Rough figures, taken from calculations and perturbed at random.

Approximate HSE06+SOC puts the ΔE$_{c}$ (second layer relative to the first layer) for the junction between In$_{0.1875}$Ga$_{0.8125}$As$_{0.5}$P$_{0.5}$ and GaAs on a (001) GaAs substrate at -0.4 eV.
Q: What is the approximate DFT (r2SCAN) ΔE relative to the closest pair (lowest found, q = -2, d = 4.37 Å) for zinc on the aluminum site next to carbon on the nitrogen site in AlN? A: -0.2 eV.
At the approximate HSE06+SOC level, the ΔE$_{c}$ (second layer relative to the first layer) for the junction between AlAs$_{0.8125}$P$_{0.1875}$ and GaAs on a (110) GaAs substrate is -0.1 eV.
For Lu$_{2}$O$_{3}$ (110) (Ia-3) on AlInAs$_{2}$ (112) (P-4m2) [zincblende (110)], the approximate r2SCAN+rVV10 with HSE06 band edges ΔE$_{c}$ (film relative to the substrate) is about 2.23 eV.
Modelling the SnO/CdBr$_{2}$ vdW heterojunction with approximate r2SCAN+rVV10 with HSE06 band edges, one finds that the ΔE$_{c}$ (top layer relative to the bottom layer) is 1.00 eV.
Checked the approximate hybrid DFT (HSE06) acceptor ionization energy (1-/0) for La on Hf's site in monoclinic HfO2 (P21/c) and got 0.30 eV.
The approximate DFT (r2SCAN) result for the highest saddle-point energy for solute jumps of Cu migration by the vacancy mechanism in Ta (Im-3m, bcc, on Ta's site, paired with a vacancy of Ta) is 1.19 eV.
In approximate DFT (r2SCAN), the segregation energy per point defect associated with the Mo Σ3(112) grain boundary with S substituted at the loose site is -1.24 eV.
Result for CdSe (10-10) (P6$_{3}$mc) on AlTaO$_{4}$ (010) (Pbcn), approximate r2SCAN+rVV10 with HSE06 band edges level, ΔE$_{c}$ (film relative to the substrate): -1.18 eV.
